According to ML-r2SCAN with HSE06 band edges, zinc on the sodium site in Na2ZnSiSe4 (space group Pmn2_1) (remark: further charges may be stable) has a (+/0) CTL above the VBM of 2.45 eV.
According to ML-r2SCAN+rVV10 with HSE06 band edges, a fluorine monovacancy in Zn2FI3 (space group R-3m) (remark: further charges may be stable) has a (+/0) CTL above the VBM of 2.33 eV.